Properties predicted by machine learning for known or invented materials (not simulated directly)

hexagonal S<sub>5</sub>Sr (space group No. 191) was studied in ML-r²SCAN, quasi-harmonic to first order, where its mean linear thermal expansion at 300 K by r2SCAN equals 24 10⁻⁶/K. Within ML-r²SCAN+rVV10 with HSE06 band edges, the Ag(001)/calcite-structured MgCO<sub>3</sub>(10−14) interface is found to have an electron barrier of 2.4 eV. the Ga(010)/rock salt-structured BaO(001) interface was studied in ML-r²SCAN+rVV10 with HSE06 band edges, where its electron barrier equals 1.3 eV. Within ML-r2SCAN meta-GGA, the (100) tetragonal AlMoZr<sub>2</sub> surface (space group No. 123) is found to have a surface energy of 2.1 J/m2. Within ML-r²SCANh, monoclinic Al<sub>5</sub>GaS<sub>12</sub>Zn<sub>4</sub> (space group No. 8) (remark: without LO-TO splitting) is found to have a top optical phonon of 508 cm-1. orthorhombic AlCsCuF<sub>6</sub> (space group No. 62) was studied in ML-r2SCAN meta-GGA (remark: without LO-TO splitting), where its top optical phonon equals 679 cm-1. NiBe on top of a-HfO<sub>2</sub> was studied in ML-r2SCAN meta-GGA (remark: a learned potential made the glass; this method failed a lab check), where its effective work function equals 3.9 eV. Interstitial H in K3SiPo3 (space group C2/c) was studied in an ML model of the study of a defect (r²SCAN+rVV10, against HSE06's band edges) (remark: further charges may be stable), where its defect's formation energy in mid-gap, under the growth that favours it equals 1.6 eV. Within ML-r²SCAN+rVV10, a neutral In vacancy in InS (space group Fm-3m) (In-rich) is found to have a defect formation energy of -0.5 eV. Within ML-r²SCAN with HSE06 band edges, Fe at the Mg position (Fe<sub>Mg</sub>) in monoclinic magnesium metavanadate (space group No. 12) (in the growth that favours it most) (remark: further charges may be stable) is found to have a formation energy with Fermi level in mid gap of -0.1 eV. a GaAs<sub>1−x</sub>Sb<sub>x</sub> (x = 0.875)/InAs heterostructure on a (001) In<sub>0.625</sub>Al<sub>0.375</sub>As substrate was studied in ML-HSE06 + SOC (remark: this method failed a lab check), where its hole barrier from the first layer into the second equals 0.6 eV. SrN (space group C2/m) was studied in ML-r²SCAN and HSE06, where its static permittivity equals 14. amorphous 64SiO<sub>2</sub>–36MgO (mol%) was studied in ML-r2SCAN meta-GGA (remark: a learned potential made the glass), where its formation energy equals -2.9 eV/atom. Within ML-r2SCAN meta-GGA, MgSc6Hf(AsO4)8 (space group I-42m) (at 300 K) is found to have an isotopically pure lattice thermal conductivity of 4 W/(m K). The Ga_Ge–Ge_Ga double antisite in orthorhombic Ce<sub>3</sub>Ga<sub>2</sub>Ge<sub>2</sub> (space group No. 71) (charge: 0) was studied in ML-r2SCAN meta-GGA, where its energy to exchange two nearby atoms equals 0.3 eV. Within ML-r2SCAN meta-GGA, La7GaNi6P (space group P4/mmm) is found to have a plasma frequency of 3.2 eV. monoclinic KLi<sub>17</sub>N<sub>12</sub>O<sub>9</sub>Sb<sub>6</sub> (space group No. 8) was studied in ML-r2SCAN meta-GGA, where its shear modulus equals 42 GPa. tetragonal Cr<sub>6</sub>Cs<sub>3</sub>K<sub>3</sub>O<sub>24</sub>V<sub>4</sub> (space group No. 137) was studied in ML-HSE06 hybrid DFT, where its estimated band gap equals 2.3 eV. Within ML-r2SCAN meta-GGA, the neutral C vacancy (VC) in monoclinic C<sub>6</sub>Nb<sub>5</sub>Se (space group No. 12) (C-rich) is found to have a defect formation energy of -0.5 eV. amorphous 86.4TiO<sub>2</sub>–8La<sub>2</sub>O<sub>3</sub>–5.7Li<sub>2</sub>O (mol%) was studied in ML-r²SCAN with HSE06's shift (remark: a learned potential made the glass; this method failed a lab check), where its estimated Tauc gap equals 4.2 eV. Within ML-r2SCAN meta-GGA, Zr<sub>59</sub>Al<sub>23</sub>B<sub>18</sub> glass (remark: a learned potential made the glass; the modulus is about 15% above a fully relaxed glass's) is found to have a Young's modulus of 108 GPa. The Eu_La–La_Eu double antisite in orthorhombic EuLaN<sub>2</sub> (space group No. 59) (charge: 0) was studied in ML-r2SCAN meta-GGA, where its energy to exchange two nearby atoms equals 0.4 eV. Within ML-r2SCAN meta-GGA, Y2MgAg3 (space group P-3m1) is found to have an energy of formation of -0.3 eV/atom. ML PtTe<sub>2</sub> supported on In(101) was studied in ML-r²SCAN+rVV10, where its unrelaxed work of separation equals 0.6 J/m². Within ML-r²SCAN with hybrid band edges, GaN with an a-Dy<sub>0.9</sub>Ta<sub>0.1</sub>O<sub>0.97</sub>N<sub>0.42</sub> overlayer (remark: a learned potential made the glass; this method failed a lab check; 4f levels left out) is found to have an electron barrier of 1.0 eV. Within ML-HSE06 hybrid DFT, Sr4CoRuS2O6 (space group P21) is found to have an estimated band gap of 1.8 eV. Within ML-r2SCAN meta-GGA, HfTiSi3Sn11O30 (space group P-1) (remark: without LO-TO splitting) is found to have a top optical phonon of 925 cm-1. ML GeS supported on In(001) was studied in ML-r²SCAN+rVV10, where its unrelaxed work of separation equals 0.5 J/m². P63/mmc MoTe2(0001) on F-43m LiZnP(110) was studied in ML-r²SCAN+rVV10 (remark: this method failed a lab check), where its work of separation equals 0.3 J/m². amorphous 73.4SiO<sub>2</sub>–22.2Y<sub>2</sub>O<sub>3</sub>–4.4Al<sub>2</sub>O<sub>3</sub> (mol%) was studied in an ML model of a learned potential, where its density equals 3.3 g/cm³. Within ML-r2SCAN meta-GGA, the (110) orthorhombic Fe<sub>3</sub>Mg<sub>3</sub>Zn<sub>7</sub> surface (space group No. 74) is found to have a work function of 4.0 eV. Within ML-r²SCAN+U, GaF3 (space group R-3c) (at 300 K) is found to have an isotopically pure lattice thermal conductivity of 12 W/(m K).